Estimates, from a fitted model

For the model, the sodium beryllium magnesium antimonide NaBe₀.₉₅Mg₀.₀₅Sb gets an ML-estimated bandgap of 0.9 electronvolts.